A fitted model's guesses for real and hypothetical materials (not simulated directly):

formula & symmetry & case & method & remark & result \\
\hline
Ni2SrF6 & P-31m, trigonal & - & ML-r2SCAN+U and HSE06 & - & total IR intensity 1870 km/mol \\
BaCaGe4 & Immm & - & ML-r2SCAN & - & reflectance R(λ_dip) 34 % \\
Zn2Au4Ca3 & C2/m, monoclinic & - & ML-r2SCAN & - & interband part of Im ε(ω) at a photon energy of 0.5 eV 76 \\
IrPtLaO6 & P-31c, trigonal & - & ML-r2SCAN & - & energy separation to the next conduction band of the same spin 0.0 eV \\
BeWN2 & P63/mmc & Nb on W's site, in the growth that favours it most & ML-r2SCAN with HSE06 band edges & further charges may be stable & energy of formation for net charge 0 with the electron chemical potential at the VBM 0.3 eV \\
Zn17Yb2 & R-3m, rhombohedral & - & ML-r2SCAN & - & ρ0λ along the best axis 16 ×10⁻¹⁶ Ω m² \\
SnAlHf4 & P4/mcc, tetragonal & - & ML-r2SCAN & - & interband part of Im ε(ω) at a photon energy of 0.5 eV 49 \\
FeCoAlSb & F-43m & - & ML-r2SCAN & - & zero-point energy 37 meV per atom \\
Ti3ScO3 & P-31m, trigonal & - & ML-r2SCAN & - & density ρ 4.9 g/cc \\
MnK2O2 & Ibam, orthorhombic & - & ML-r2SCAN & - & energetic preference for ferromagnetism over the lowest-lying alternative ordering -180 meV per magnetic atom \\
Zr3RhAg3 & C2/m & - & ML-r2SCAN & - & lateral contraction ratio ν 0.36 \\
BiV4Y3O8 & R3m, rhombohedral & - & ML-r2SCAN+U & - & P(EF) 17 % \\
P4/mmm NbIr(110) on P63/mmc MoS2(0001) & - & - & ML-r2SCAN+rVV10 & - & shortest nearest-neighbour distance across the interface 2.4 angstrom \\
Sb2SiO5 & P4/nnc, tetragonal & - & ML-r2SCAN shifted to the HSE06 gap & - & E_onset (direct absorption, α = 10/μm) 4.5 eV \\
NiFeSrGe2 & I4/mmm, tetragonal & - & ML-r2SCAN & - & P(EF) -4 % \\
non-crystalline Si12B36P52 & - & - & ML-r2SCAN & a learned potential made the glass & average atomic coordination 5 \\